ML-r²SCAN gives VFe on a ZnTe(110) substrate an interface energy of 1.89 J/m².
ML-r²SCAN predicts that TiAl on diamond(110) has an interface energy of 2.66 J/m².
ML-r²SCAN predicts that RhPb2 on GaAs(001) has an interface energy of 0.61 J/m².
ML-r²SCAN gives MoAl₅ on a H-terminated diamond(110) substrate an interface energy of 0.65 J/m².
ML-r²SCAN gives Ti₂Cu₃ on a Si(111) substrate an interface energy of -0.36 J/m².
ML-r²SCAN gives ZrC on a diamond(100) substrate an interface energy of 4.44 J/m².
ML-r²SCAN gives W on O-terminated diamond(001) an interface energy of -1.44 J/m².
ML-r²SCAN gives Mg₃La on a GaN(000-1) substrate an interface energy of -0.20 J/m².
ML-r²SCAN gives Zr3In on BeTe(001) an interface energy of 0.12 J/m².
ML-r²SCAN gives NbSn2 on N-terminated diamond(111) an interface energy of 4.21 J/m².
ML-r²SCAN gives YIn₃ on an AlN(10-10) substrate an interface energy of 1.53 J/m².
ML-r²SCAN predicts that Ta5Sb4 on AlGaN2(10-10) has an interface energy of 1.65 J/m².
ML-r²SCAN gives TiRh₃ on a BeTe(001) substrate an interface energy of 0.62 J/m².
ML-r²SCAN predicts that Sb on an InP(100) substrate has an interface energy of 0.56 J/m².
ML-r²SCAN predicts that VSb2 on β-Ga2O3(100) has an interface energy of 1.20 J/m².
ML-r²SCAN gives TiNi₃ on a diamond(100) substrate an interface energy of 3.76 J/m².